Machine-learning estimates, not calculations

crystal	theory	remark	work of separation (WoS) [J/m2]
Fm-3m Co2MnGe(110) on Fm-3m Al(110)	ML-estimated r2SCAN+rVV10	-	3.42
P4/mmm TaRu(110) on an I4/mmm Ba₂ZnN₂(101) substrate	ML-estimated r2SCAN+rVV10	this method failed a lab check: work of separation	2.26